Machine-learning estimates, not calculations

Q: What does ML-predicted r2SCAN+rVV10 give for an orthorhombic RuB2(001)/orthorhombic BaBr2(001) stack (remark: this method failed a lab check: work of separation)?
A: The work of separation is 0.88 J/m².

Q: What does ML-predicted r2SCAN+rVV10 give for Imm2 Cu2SnTe3(101) on Fd-3m LaMg2(111)?
A: The work of separation is 2.02 J/m².

Task: estimate the ML-predicted r2SCAN+rVV10 result for a tetragonal Ta2Si(101)/hexagonal NbAu2(10-10) stack.
Answer: work of separation 4.58 J/m²

Task: estimate the ML-predicted r2SCAN+rVV10 result for a monoclinic Ti8Se3(001)/full-Heusler Co2MnGe(110) stack.
Answer: work of separation 3.36 J/m²